Rough figures, taken from calculations and perturbed at random.

Note that the approximate r²SCAN+rVV10 with HSE06 band edges n-type Schottky barrier for monoclinic LaTaO4 (100) with an orthorhombic PtSi (101) overlayer (remark: this method failed a lab check: a barrier's change between two metals on one substrate) is 2.3 eV.
Approximate LDA (Quantum ESPRESSO, on a learned potential's structure) puts the segregation energy per defect for a Σ3(112) twin boundary in molybdenum with sulfur replacing the host atom at the small-volume site in a 2-fold supercell at -0.74 eV.
In approximate r²SCAN+rVV10, the work per unit area to separate the interface into two free surfaces associated with the NaCl-type ThP (100)/tetragonal ZnGeAs2 (100) interface (remark: this method failed a lab check: work of separation) is about 1.92 J/m^2.
With exchange and correlation described by approximate HSE06, the pair binding energy (V_{Mg}^2- + V_{O}^2+ ⇌ (V_{Mg}–V_{O})^0, isolated defects minus complex) for the vacancy-vacancy pair (V_{Mg}–V_{O}) in cubic magnesium oxide (MgO) (Fm-3m) is 2.74 eV.
Our approximate r²SCAN+rVV10 with HSE06 band edges estimate of the p-type Schottky barrier for monolayer GaTe on Hf(0001) (remark: the sheet didn't stay whole; this method failed a lab check: a barrier's change between two contacts, against spectra) is 1.43 eV.
Going by approximate r2SCAN, the segregation energy from bulk Si for interfacial Na_i in Si0.75Ge0.25/Si(001) (impurity sheet density 0.84×10¹⁴ cm⁻²) (remark: the alloy is an ordered stand-in) should be -0.15 eV.
Density functional theory with approximate PBE0 puts the pair binding energy (F_{O}^- + F_{O}^+ ⇌ (F_{O}–F_{O})^0, isolated defects minus complex) for the F-F pair (F_{O}–F_{O}) in zircon (ZrSiO4) (remark: F_O–F_O(0) has rearranged away from the named sites; the host may rearrange around F_O–F_O(0); the host may rearrange around F_O(-1)) at about 1.27 eV.
For the trap level Et − Ev (0/-) of the Mg-Sn pair (Mg_{Si}–Sn_{Si}) in α-quartz silica (remark: the host may rearrange around Mg_Si–Sn_Si(0)), approximate PBE0 yields 3.46 eV.
The pair binding energy (As_{N}^0 + Fe_{Ga}^0 ⇌ (As_{N}–Fe_{Ga})^0, isolated defects minus complex) obtained with approximate r2SCAN for the As-Fe pair (As_{N}–Fe_{Ga}) in hexagonal gallium nitride is 0.02 eV.
The approximate r2SCAN functional places the highest TS energy among impurity hops for migration of the Cl_{O}–V_{O} pair in bixbyite yttrium oxide (charge state +1) (remark: At the highest saddle the closed shell isn't the lowest electronic state; If the spin changes on the way, to 2 unpaired electrons, the barrier in r2SCAN could be as low as 2.29 eV) at about 2.02 eV.
The predicted Ev(WSi2N4) - Ev(WS2) for a vertical WS2/WSi2N4 heterostructure of monolayers (remark: this method failed a lab check: barrier for holes), using approximate r²SCAN+rVV10 with HSE06 band edges, is about 0.36 eV.
The approximate r²SCAN+rVV10 with HSE06 band edges value of the Ec(BaMg2As2) - Ec(CuScS2) for trigonal BaMg2As2 (10-11) on trigonal CuScS2 (11-20) is about 0.05 eV.
The predicted E_rel (Si site, Si0.75Ge0.25 atomic layer 2, main interface site = 0) for Te substituting for Ge or Si at the Si/Si0.75Ge0.25(001) interface (impurity sheet density 1.66×10¹⁴ cm⁻²) (remark: the alloy is an ordered stand-in), using approximate HSE06, is about 0.02 eV.
Our approximate r2SCAN estimate of the band line-up shift (Si0.5Ge0.5 minus Ge) for Si0.5Ge0.5 on Ge(001) with a substitutional Sn impurity (Ge or Si site) at the interface (impurity sheet density 0.78×10¹⁴ cm⁻²) (remark: the alloy is an ordered stand-in) is about 0.0 eV.
